Estimates for ideal, clean interfaces

CoGa(110) (Pm3̄m) on Gd₂BiO₂(001) (I4/mmm) | ML-r2SCAN+rVV10 | work per unit area to separate the interface into two free surfaces: 2.43 J m⁻²
titanium aluminum carbide 312 (0001) (P6₃/mmc) on IrGe₄(101̄0) (P3₁21) | ML-r2SCAN+rVV10 | work per unit area to separate the interface into two free surfaces: 3.9 J m⁻²
ThGe(100) (Fm3̄m) on LaMg(100) (Pm3̄m) | ML-r2SCAN+rVV10 | work per unit area to separate the interface into two free surfaces: 1.74 J m⁻²
rhenium(0001) (P6₃/mmc) on tin dioxide (100) (P4₂/mnm) | ML-r2SCAN+rVV10 (remark: this method failed a lab check: work of separation) | work per unit area to separate the interface into two free surfaces: 2.88 J m⁻²
MgAg(110) (Pm3̄m) on V₃B₂(201) (P4/mbm) | ML-r2SCAN+rVV10 | work per unit area to separate the interface into two free surfaces: 2.83 J m⁻²
Zr₃O(101̄1) (R3̄c) on cesium tellurium bromide (100) (Fm3̄m) | ML-r2SCAN+rVV10 (remark: this method failed a lab check: work of separation) | work per unit area to separate the interface into two free surfaces: 0.89 J m⁻²
I4/mcm TiSb2(101) on P-4m2 HgCdTe2(112) [zincblende (110)] | ML-r2SCAN+rVV10 (remark: this method failed a lab check: work of separation) | work per unit area to separate the interface into two free surfaces: 0.81 J m⁻²
SrPd₂(110) (Fd3̄m) on ZrW₂(110) (Fd3̄m) | ML-r2SCAN+rVV10 | work per unit area to separate the interface into two free surfaces: 4.13 J m⁻²
I4/mmm TiAl3(101) on C2/c Y2SiO5(11-1) | ML-r2SCAN+rVV10 (remark: this method failed a lab check: work of separation) | work per unit area to separate the interface into two free surfaces: 1.54 J m⁻²
LaNi₂(110) (Fd3̄m) on rubidium tetrafluoroaluminate (001) (P4/mbm) | ML-r2SCAN+rVV10 (remark: this method failed a lab check: work of separation) | work per unit area to separate the interface into two free surfaces: 0.57 J m⁻²
P6222 NbSi2(0001) on I4/mcm Mo5Si3(110) | ML-r2SCAN+rVV10 | work per unit area to separate the interface into two free surfaces: 4.3 J m⁻²
Pnma Pt2Ge3(100) on P63/mmc TlInS2(0001) | ML-r2SCAN+rVV10 (remark: this method failed a lab check: work of separation) | work per unit area to separate the interface into two free surfaces: 0.69 J m⁻²
Pm-3m SmRh(111) on Fm-3m Mg2Sn(111) | ML-r2SCAN+rVV10 (remark: this method failed a lab check: work of separation) | work per unit area to separate the interface into two free surfaces: 2.43 J m⁻²
FeNi₃(100) (Pm3̄m) on Sr₃SiO(100) (Pnma) | ML-r2SCAN+rVV10 (remark: this method failed a lab check: work of separation) | work per unit area to separate the interface into two free surfaces: 1.32 J m⁻²
I222 Ag2BaSnS4(100) on R-3m NaN3(01-12) | ML-r2SCAN+rVV10 | work per unit area to separate the interface into two free surfaces: 0.33 J m⁻²
lanthanum oxybromide (001) (P4/nmm) on lithium fluoride (100) (Fm3̄m) | ML-r2SCAN+rVV10 | work per unit area to separate the interface into two free surfaces: 0.21 J m⁻²
Cmcm TaB(010) on C2/m CuAl(10-1) | ML-r2SCAN+rVV10 | work per unit area to separate the interface into two free surfaces: 4.13 J m⁻²
vanadium pentoxide (001) (P2₁/m) on zinc rhodium oxide (111) (Fd3̄m) | ML-r2SCAN+rVV10 | work per unit area to separate the interface into two free surfaces: 1.2 J m⁻²
Fd-3m LaRu2(100) on P63/mmc WS2(0001) | ML-r2SCAN+rVV10 (remark: this method failed a lab check: work of separation) | work per unit area to separate the interface into two free surfaces: 1.4 J m⁻²
P63/mmc Er(0001) on I-42d AgAlTe2(101) | ML-r2SCAN+rVV10 (remark: this method failed a lab check: work of separation) | work per unit area to separate the interface into two free surfaces: 2 J m⁻²
iron rhodium (110) (Pm3̄m) on BaMg₂Sb₂(0001) (P3̄m1) | ML-r2SCAN+rVV10 (remark: this method failed a lab check: work of separation) | work per unit area to separate the interface into two free surfaces: 1.76 J m⁻²
zirconium tritelluride (001) (P2₁/m) on hafnium oxide (110) (Fm3̄m) | ML-r2SCAN+rVV10 (remark: this method failed a lab check: work of separation) | work per unit area to separate the interface into two free surfaces: 0.47 J m⁻²
zirconium(0001) (P6₃/mmc) on RbLaO₂(101̄4) (R3̄m) | ML-r2SCAN+rVV10 (remark: this method failed a lab check: work of separation) | work per unit area to separate the interface into two free surfaces: 1.19 J m⁻²
thorium(100) (Fm3̄m) on ruthenium(101̄1) (P6₃/mmc) | ML-r2SCAN+rVV10 | work per unit area to separate the interface into two free surfaces: 4.28 J m⁻²